Surrogate-model predictions

formula	space group	case	method	result
α-quartz silicon dioxide	-	Ca–F defect pair (Ca_Si–F_O)	estimated HSE06	pair binding energy (Ca_Si^2- + F_O^+ → (Ca_Si–F_O)^-, positive if bound) 4.2 eV
gallium(III) nitride	-	Hf–vacancy defect pair (Hf_Ga–V_Ga)	ML-predicted HSE06	pair binding energy (Hf_Ga^+ + V_Ga^- → (Hf_Ga–V_Ga)^0, positive if bound) 1.04 eV
beta-gallia	-	Mg–Sc defect pair (Mg_Ga–Sc_Ga)	estimated HSE06	pair binding energy (Mg_Ga^+ + Sc_Ga^0 → (Mg_Ga–Sc_Ga)^+, positive if bound) 0.11 eV
zinc(II) oxide	-	Y–H defect pair (Y_Zn–H_i)	ML-estimated HSE06	pair binding energy (Y_Zn^+ + H_i^+ → (Y_Zn–H_i)^2+, positive if bound) -0.4 eV
monoclinic hafnium dioxide	P2_1/c	As–Ba defect pair (As_Hf–Ba_Hf)	ML-predicted HSE06	pair binding energy (As_Hf^+ + Ba_Hf^+ → (As_Hf–Ba_Hf)^2+, positive if bound) 0.96 eV
ZnTe	F-43m	Al on Zn's site next to F on Te's site	surrogate HSE06	pair binding energy (Al_Zn^+ + F_Te^+ → (Al_Zn–F_Te)^2+, positive if bound) -0.05 eV
indium(III) phosphide	-	Sc–vacancy defect pair (Sc_In–V_P)	estimated HSE06	pair binding energy (Fermi level at the valence band maximum, positive if bound) -0.04 eV
bixbyite indium sesquioxide	Ia-3	C–Cl defect pair (C_i–Cl_i)	ML-predicted HSE06	pair binding energy (Fermi level in the middle of the gap, positive if bound) -1.02 eV
monoclinic ZrO2	P21/c	interstitial Cl next to interstitial H	estimated HSE06	pair binding energy (Cl_i^- + H_i^+ → (Cl_i–H_i)^0, positive if bound) 0.77 eV
cassiterite (SnO2)	-	Re on Sn's site next to Sc on Sn's site	ML-predicted HSE06	pair binding energy (Re_Sn^2+ + Sc_Sn^- → (Re_Sn–Sc_Sn)^+, positive if bound) 1.2 eV
carbon	Fd-3m	vacancy–F defect pair (V_C–F_i)	ML-predicted HSE06	pair binding energy (Fermi level at the valence band maximum, positive if bound) 5.55 eV
gallium(III) arsenide	-	Nb–Cu defect pair (Nb_Ga–Cu_i)	surrogate HSE06	pair binding energy (Nb_Ga^+ + Cu_i^+ → (Nb_Ga–Cu_i)^2+, positive if bound) -0.03 eV
HZO	Pc	Al–Sc defect pair (Al_Hf–Sc_Zr), ordered alloy structure	ML-estimated HSE06	pair binding energy (Fermi level at the host's own trapped hole's level, positive if bound) 1.12 eV
sinoite (disilicon dinitride oxide)	-	F–K defect pair (F_N–K_i)	ML-HSE06	pair binding energy (F_N^2+ + K_i^+ → (F_N–K_i)^3+, positive if bound) -1.16 eV
α-quartz GeO2	P3121	B on Ge's site next to Li on Ge's site	surrogate HSE06	pair binding energy (neutral pair from neutral constituents, positive if bound) 2.04 eV
zinc-blende silicon carbide	-	Cu–N defect pair (Cu_Si–N_C)	surrogate HSE06	pair binding energy (neutral pair from neutral constituents, positive if bound) 3.06 eV
boron nitride	F-43m	Li–Mn defect pair (Li_B–Mn_i)	estimated HSE06	pair binding energy (Fermi level at the conduction band minimum, positive if bound) 0.7 eV
diamond-cubic Ge	Fd-3m	Zn on Ge's site next to interstitial H	estimated HSE06	pair binding energy (Zn_Ge^2- + H_i^+ → (Zn_Ge–H_i)^-, positive if bound) 1.1 eV
aluminum arsenide	-	Mg–Ti defect pair (Mg_Al–Ti_Al)	surrogate HSE06	pair binding energy (Mg_Al^- + Ti_Al^0 → (Mg_Al–Ti_Al)^-, positive if bound) 0.06 eV
θ-aluminium oxide	-	S–Ti defect pair (S_O–Ti_Al)	ML-HSE06	pair binding energy (S_O^2+ + Ti_Al^+ → (S_O–Ti_Al)^3+, positive if bound) -0.97 eV
tetragonal SrTiO3	I4/mcm	C on O's site next to F on O's site	ML-estimated HSE06	pair binding energy (neutral pair from neutral constituents, positive if bound) 0.75 eV
beta-silicon nitride	P6_3/m	complex formed by Mg incorporated on the Si sublattice and interstitial vanadium	ML-estimated HSE06	pair binding energy (Mg_Si^2- + vanadium_i^2+ → (Mg_Si–vanadium_i)^0, positive if bound) 3.04 eV
hexagonal La2O3	P-3m1	Zr on La's site next to interstitial H	ML-predicted HSE06	pair binding energy (Zr_La^0 + H_i^- → (Zr_La–H_i)^-, positive if bound) 0.24 eV
zinc-blende CdTe	F-43m	B on Cd's site next to interstitial C	ML-estimated HSE06	pair binding energy (B_Cd^+ + C_i^0 → (B_Cd–C_i)^+, positive if bound) 0.66 eV